All values below are estimates from a machine-learned model of what the named method would give, not calculations or measurements. Some random noise has been added.

This section concerns an extra Mn atom between lattice sites and a single Sr atom replacing Si in adjacent positions in the SiGe lattice, whose pair binding strength (energy by which the neutral pair lies below its separate neutral constituents) in ML-HSE06 is 2.4 eV.
Note on a complex of an interstitial Au atom and the Ba_Si substitutional defect at nearest-neighbour separation in silicon: association energy (energy released on pairing, with all species neutral) with ML-HSE06 is 2.6 eV.
ML-HSE06 puts the stepwise interstitial binding energy for a single Cl interstitial held at the dopant-decorated vacancy Si3V in germanium (remark: all defects neutral) at about 3.0 eV.
In ML-HSE06, the trapping energy (energy released when the neutral cluster binds one more neutral interstitial) associated with silicon containing Pt at an interstitial site attached to a complex of one vacancy and two As on adjoining lattice sites is about 3.43 eV.
The entry for N on the Ge sublattice paired with Sc at a site normally held by Si at nearest-neighbour distance in SiGe, ordered as zinc blende (the real alloy is random) records the ML-HSE06 neutral complex binding energy as 3.1 eV.
The ML-HSE06 functional places the stepwise interstitial binding energy for the O interstitial added to a monovacancy with three B substituted in its first shell in Ge (Fd-3m) (remark: all defects neutral) at 2.50 eV.
If you need the incremental interstitial binding energy for a vacant site bordered by three Be in substitutional positions in Si (Fd-3m) after capturing the Cl_i defect (remark: all defects neutral), ML-HSE06 gives 6.0 eV.
If ML-HSE06 is used for a pair of adjacent defects in SiGe (F-43m) comprising F occupying one Si site and the Ag_Si substitutional defect (remark: all defects neutral), the resulting pairwise binding energy is 1.5 eV.
With exchange and correlation described by ML-HSE06, the neutral complex binding energy for the Sn_Ge substitutional defect and Ca on the Ge sublattice on neighbouring sites in SiGe is 0.6 eV.
